Neural-network predictions for known or invented materials

crystal & symmetry & functional & estimated band gap [eV] \\
\hline
Na4MgZnSn2 & C2/m & ML-HSE06 hybrid DFT & 0.00 \\
hexagonal Li$_2$Ba$_5$W$_3$O$_{15}$ & P6$_3$mc & ML-HSE06 hybrid DFT & 4.29 \\
monoclinic Cs$_2$MnP$_4$O$_{12}$ & P2$_1$/c & ML-HSE06 hybrid DFT & 5.56 \\
monoclinic Na$_2$BiSbS$_4$ & P2/m & ML-HSE06 hybrid DFT & 1.56 \\
trigonal In$_2$Sn$_2$Bi & P$\bar{3}$m1 & ML-HSE06 hybrid DFT & 0.00 \\
trigonal LiAsTeO$_6$ & P$\bar{3}$1c & ML-HSE06 hybrid DFT & 4.71 \\
monoclinic Sr$_2$CaP$_4$ & C2/m & ML-GW (G0W0@r²SCAN) & 1.60 \\
orthorhombic BiSnO$_2$Br & Cmcm & ML-HSE06 hybrid DFT & 2.32 \\